Throughout this document, values are a machine-learned model's estimates of what the named functional would produce, not calculations or measurements. Some random noise has been added.

If ML-r2SCAN is used for one Fe atom in an interstitial position in the interfacial region of NbPtSi (relaxed from COD 1522281)/Ge(001) (remark: an idealized interface), the resulting interface segregation energy is about -2.3 eV.
As for a layer of Al(001) on a substrate of VN(001) (rock salt structure) with 6.6 atoms/nm² of C sandwiched between them (remark: not checked against measurements), the separation energy per unit area (after relaxation, impurity kept on the side that minimizes the energy) with ML-r2SCAN comes out at 0.6 J/m2.
Note on an overlayer of Tl(0001) on B-ended W2B(001) (CuAl2 structure) with 2/3 ML of S at the buried interface (remark: this method has passed no lab check, and failed one on pairs that react): relaxed work of adhesion with ML-r2SCAN+rVV10 is 0.6 J/m².
The ML-r2SCAN number for the separation energy per unit area (after relaxation, impurity kept on the side that minimizes the energy) of RuAl(110) bonded to rhombohedral MoB2-type MoB2(10-14) with 9.6e14 atoms/cm² of Al in between (remark: not checked against measurements) is 2.3 J/m².
In this work, the relaxed work of separation (cost per unit area of detaching the film, with the impurity on the more favourable face) for the Ag(001)/ZnO(10-10) (wurtzite structure) junction incorporating 0.58 ML of C (remark: this method failed a lab check: a work of adhesion's change between two substrates) at the ML-r2SCAN+rVV10 level is 0.51 J/m².
The predicted impurity-modified work of separation for Ni(001) deposited over a sheet density of 9.5e14 O atoms per cm² on HfO2(001) (baddeleyite structure) (remark: not checked against measurements), using ML-r2SCAN, is about 0.8 J/m².
Note that the ML-HSE06 neutral binding energy (referenced to the two isolated neutral defects, positive if pairing is favoured) for Na substituting for Ge with W at a site normally held by Ge as its nearest neighbour in SiGe (F-43m) is about 0.7 eV.
For reference, the ML-HSE06 trap binding energy (last interstitial only, all species neutral, positive if trapped) for an interstitial Pt atom held at a vacancy decorated with four Te on adjacent substitutional sites in germanium is 1.07 eV.
The ML-HSE06 data give the pair binding strength (energy by which the neutral pair lies below its separate neutral constituents) for the nearest-neighbour pair of the V_Ge defect and one Ta atom in an interstitial position in SiGe, ordered as zinc blende (the real alloy is random) as 2.7 eV.
When a single O vacancy directly beside an extra Ti atom between lattice sites in bixbyite Sc2O3 is treated with ML-HSE06, the pairing energy (isolated neutral defects minus neutral pair, positive if bound) is about 0.8 eV.
ML-r2SCAN predicts the relaxed separation energy per unit area for Mo(110) bonded to BaO-ended BaTiO3(001) (cubic perovskite structure) with a sheet density of 1.3e15 H atoms per cm² in between (remark: not checked against measurements) to be 0.3 J/m2.
According to ML-r2SCAN, the bulk-to-interface transfer energy (dopant energy at the best interface site minus that in the semiconductor) for a single Zr interstitial at the interface that SiGe3(001) forms with amorphous Hf0.7Ga0.3O1.85 (remark: an idealized interface; a learned potential made the glass) equals about -5.6 eV.
